# Neural-network predictions (not simulated directly)

Q: What does ML-r2SCAN+rVV10 give for CsAgPtCl6 (space group P312)?
A: The me* is 7.0 m0.

Q: What does ML-r2SCAN+U give for VSrO4 (space group P-1)?
A: The me* is 9.2 m0.

Q: What does ML-DFT-r2SCAN give for tetragonal Ra₄Zr₃TiO₁₂ (space group P4/mmm)?
A: The me* is 0.80 m0.

Task: estimate the ML-DFT-r2SCAN result for monoclinic Mg₃SeO₆ (space group P2₁/c).
Answer: me* 0.59 m0

Q: What does ML-DFT-r2SCAN give for SrMgF4 (space group P21)?
A: The me* is 0.56 m0.

Q: What does ML-r2SCAN+rVV10 give for RbK2PuBr6 (space group P21/c)?
A: The me* is 47 m0.

Task: estimate the ML-DFT-r2SCAN result for rhombohedral NaMg₃Al₆Ge₆O₁₈(BO₃)₃(OH)₄ (space group R3m).
Answer: me* 0.47 m0

Q: What does ML-r2SCAN+rVV10 give for rhombohedral NaTl₃Cl₄ (space group R3m)?
A: The me* is 0.63 m0.